Neural-network predictions for known or invented materials (not calculations):

Within ML-GW (G₀W₀@r2SCAN), the yttrium scandium telluride Y3ScTe6 (space group R-3, no. 148) is found to have an estimated band gap of 2.23 eV.

Within ML-r2SCAN+rVV10 with HSE06 band edges, the Pt(001)–pseudobrookite-structured Ta3N5(110) interface is found to have a ΦBn of 0.84 eV.

Within ML-r2SCAN+rVV10, an In(001) contact to single-layer MoSSe (S side down) is found to have a Wad (unrelaxed) of 0.45 J/m².

Within ML-r²SCAN, a (110)-oriented surface of magnesium thallium nitride Mg3TlN (space group Pm-3m, no. 221) is found to have a surface energy of 1.01 J/m².

Within ML-r²SCAN, the lithium zirconium oxide Li7Zr12O28 (space group Pm, no. 6) is found to have an estimated band gap of 1.08 eV.

amorphous Ge–As–Sb–S (48 at.% Ge, 25 at.% As, 7 at.% Sb and 20 at.% S) was studied in ML-r2SCAN with HSE06's shift (remark: a learned potential made the glass; this method failed a lab check), where its estimated Tauc gap equals 0.45 eV.

Within ML-r2SCAN with HSE06 band edges, Mg on Al's site in InAlN2 (space group Pna21) (remark: further charges may be stable) is found to have a (0/1-) charge transition level above the VBM of 0.67 eV.

Within ML-r2SCAN+rVV10, AlSb(111)B [F-43m] with a Cu2SnTe3(121) [Imm2] overlayer, fit 3 (remark: this method failed a lab check) is found to have an interface separation energy of 1.17 J/m².

LiYCdBiO6 (space group Pm, no. 6) was studied in ML-r²SCAN, where its hole mass equals 5.4 mₑ.

LiSiBS4 (space group I-4, no. 82) was studied in ML-r2SCAN+rVV10, where its static dielectric constant equals 7.1.

amorphous La72Sc20Si8 oxide was studied in ML-HSE (remark: a learned potential made the glass), where its estimated Eg (with band tails) equals 4.92 eV.

the Al(001)–rock salt-structured NaCl(110) interface was studied in ML-r2SCAN+rVV10 (remark: this method failed a lab check), where its work of interfacial separation per unit area equals 0.32 J/m².

Bi12PbO20 sillenite was studied in ML-r²SCAN, where its ε_elec from r2SCAN equals 5.85.

Within ML-r²SCAN, V(AsO3)(O2) (space group Cc, no. 9) is found to have a bulk modulus B of 33.1 GPa.

Within ML-r²SCAN, Fe–Co–Zr glass (81 at.% Fe, 13 at.% Co and 6 at.% Zr) (remark: a learned potential made the glass; the modulus is about 15% above a fully relaxed glass's) is found to have a modulus of elasticity of 144 GPa.

the (010) Cs3AsSe4 surface (space group Pnma, no. 62) was studied in ML-r²SCAN, where its ionization potential equals 4.01 eV.